AgZnLaO3 (No. 8) by ML-r2SCAN+rVV10 → mean κ_lat at 300 K with no phonon–isotope scattering (r2SCAN phonon BTE) 3.7 W/(m·K)
Cs6Cr2O7 (No. 14) by ML-HSE → ε_inf 3.17
CsNa2PuCl6 (No. 146) by ML-r2SCAN+rVV10 (remark: without LO-TO splitting) → highest optical phonon frequency at Γ 264 1/cm
VRh6Co (P4/mmm) by ML-r²SCAN → predicted VBM–CBM gap 0.00 eV
Cu5Se3 (No. 94) by ML-r2SCAN+rVV10 → predicted VBM–CBM gap 0.00 eV
KTlSr2Cl6 (No. 146) by ML-r2SCAN+rVV10 (remark: without LO-TO splitting) → highest optical phonon frequency at Γ 224 1/cm
Cs2Pt(IO3)6 (21-34) (No. 148), from the bulk band edges by ML-HSE → ionization energy 7.40 eV
LiLa2AlTe2Se3 (No. 4) by ML-r2SCANh → static dielectric constant κ 17.0
HfSi2O6 (No. 5) by ML-r²SCAN → K_0 24.4 GPa
amorphous Si0.63Al0.37OxNy (N/(N+O) = 0.12) by ML-HSE (remark: a learned potential made the glass) → predicted bandgap with tail states 4.97 eV
orthorhombic dinickel silicide (101) deposited on cubic magnesium aluminate (110) by ML-r2SCAN+rVV10 with HSE06 band edges (remark: this method failed a lab check) → Schottky barrier height for electrons 3.41 eV
sodium beryllate (No. 72) by ML-r2SCANh → static dielectric constant κ 7.5
NaPd6PuO8 (321) (No. 200) by ML-r²SCAN → surface energy 1.41 J/m²
Cs2CuVS4 (No. 70), Cl_S center by ML-HSE (remark: further charges may be stable) → charge-state transition level (1+/0) referenced to the VBM 0.80 eV
cubic calcium selenide (100)/rhombohedral potassium lanthanum sulfide (10-14) junction by ML-r2SCAN+rVV10 (remark: this method failed a lab check) → interface separation energy 0.66 J/m²
LaY3Ti3O12 (P321) by ML-DD-RSH-CAM with spin-orbit coupling → predicted VBM–CBM gap 5.62 eV
Ca2MgUS6 (No. 14) by ML-r2SCANh (remark: without LO-TO splitting) → highest optical phonon frequency at Γ 393 1/cm
largely disordered SrZr/amorphous zirconia gate stack by ML-r²SCAN (remark: a learned potential made the glass) → unrelaxed work of separation 3.89 J/m²
amorphous Ta0.71Mg0.16Ba0.13O2.065 by ML-r²SCAN (remark: a learned potential made the glass) → ε(0) 17.0
potassium copper fluoride (No. 2), neutral v_F center, F-rich by ML-r²SCAN → defect formation energy 3.78 eV
hafnium digermanide–3C-SiC(001) interface by ML-r2SCAN with HSE06 band edges (remark: this method failed a lab check) → Schottky barrier height for electrons 0.44 eV
tetragonal ruthenium dioxide (101) deposited on tetragonal BaAu2O4(110) by ML-r2SCAN+rVV10 with HSE06 band edges (remark: this method failed a lab check) → Schottky barrier height for electrons 1.36 eV
LaPdI (P-3m1), (0001) surface by ML-r2SCAN+rVV10 → ionization energy 5.18 eV
crystalline Nb3ZrC4 on amorphous Al2O3 by ML-r²SCAN (remark: a learned potential made the glass) → unrelaxed work of separation 1.26 J/m²